Machine-learning estimates, not calculations

indium phosphide, gallium-gallium pair (Ga_P–Ga_P) by estimated HSE06 => E_b for Ga_P¹⁻ + Ga_P¹⁻ -> (Ga_P-Ga_P)²⁻ (isolated defects minus complex) 0.32 eV
zinc-blende ZnSe [F-43m], Re on Zn's site next to S on Se's site by ML-HSE06 => E_b for Re_Zn¹⁻ + S_Se⁰ -> (Re_Zn-S_Se)¹⁻ (isolated defects minus complex) 0.23 eV
rhombohedral lanthanum aluminate [R-3c, rhombohedral], indium-zirconium pair (In_La–Zr_Al) by surrogate HSE06 => E_b for In_La⁰ + Zr_Al¹⁺ + 2 e⁻ -> (In_La-Zr_Al)¹⁻ (isolated defects minus complex) 0.27 eV
β-silicon nitride, barium-beryllium pair (Ba_Si–Be_i) by surrogate HSE06 => E_b for Ba_Si⁰ + Be_i²⁺ -> (Ba_Si-Be_i)²⁺ (isolated defects minus complex) 1.5 eV